Estimated by a model fitted to DFT

Compound  Functional  Remark  Work of separation [J/m²]
rubidium bromide (100) grown on zinc germanium arsenide (100)  ML-predicted r²SCAN+rVV10  -  0.2
P-3m1 MgBe2N2(0001) on Pbcm CaNb2O4(010)  ML-predicted r²SCAN+rVV10  -  0.6
AlInP2(112) [zincblende (110)] grown on gallium arsenide (110)  ML-predicted r²SCAN+rVV10  -  1.8
YZn(110) grown on niobium arsenide (001)  ML-predicted r²SCAN+rVV10  -  3.4
tantalum(110) grown on zinc gallate (110)  ML-predicted r²SCAN+rVV10  this method failed a lab check: work of separation  3.2
Im-3m Ta(110) on P42/mnm MgTa2O6(100)  ML-predicted r²SCAN+rVV10  this method failed a lab check: work of separation  2.1
tungsten ditelluride (001) grown on YZn(110)  ML-predicted r²SCAN+rVV10  -  1.2
LaPd3(111) grown on ruthenium(0001)  ML-predicted r²SCAN+rVV10  -  3.3
gallium(010) on zinc oxide (10−10) (wurtzite type)  ML-predicted r²SCAN+rVV10  this method failed a lab check: a work of adhesion's change between two substrates  1.5
molybdenum(111) grown on magnesium diboride (10-11)  ML-predicted r²SCAN+rVV10  -  3.4
yttrium sesquicarbide (110) grown on actinium dihydride (111)  ML-predicted r²SCAN+rVV10  -  1.4
barium zincate (10-10) grown on zinc tin arsenide (101)  ML-predicted r²SCAN+rVV10  -  0.9